At the ML-r²SCAN level, tetragonal MoNi₉Zn₂ [P4/mmm, no. 123] shows a Drude plasma frequency of 2.6 eV.